Estimates for ideal, clean interfaces

P-6m2 LiPd(10-10) on P4/nmm LaOCl(001) | ML-r2SCAN+rVV10 (remark: this method failed a lab check: work of separation) | work of separation 0.72 J/m²
Pa-3 PdAs2(111) on Pm-3m Ni3Si(111) | ML-r2SCAN+rVV10 | work of separation 2.74 J/m²
NiAl(110)/Mo(100) | ML-r2SCAN+rVV10 | work of separation 3.89 J/m²
YRh2(110)/InNbO4(110) | ML-r2SCAN+rVV10 (remark: this method failed a lab check: work of separation) | work of separation 3.04 J/m²
Al(001) coating on C40-type NbSi2(0001) | ML-r2SCAN+rVV10 (remark: this method has passed no lab check, and failed one on pairs that react) | work of separation 2.83 J/m²
Fm-3m TaC(100) on P63/mmc Zr(10-11) | ML-r2SCAN+rVV10 | work of separation 3.67 J/m²
CsAu(110)/ferroelectric orthorhombic HfO2(110) | ML-r2SCAN+rVV10 | work of separation 0.85 J/m²
P63/mmc Mg(0001) on Ibam Ba2ZnSb2(110) | ML-r2SCAN+rVV10 (remark: this method failed a lab check: work of separation) | work of separation 0.52 J/m²
Pm-3m UO3(100) on F-43m GaAs(100) | ML-r2SCAN+rVV10 | work of separation 1 J/m²
Y(0001) coating on Sc-terminated aluminium diboride-type ScB2(0001) | ML-r2SCAN+rVV10 (remark: this method has passed no lab check, and failed one on pairs that react) | work of separation 2.37 J/m²
Ir(111)/PtAl(111) | ML-r2SCAN+rVV10 | work of separation 3.99 J/m²
ScNi2(111)/ZrRu(111) | ML-r2SCAN+rVV10 | work of separation 5.25 J/m²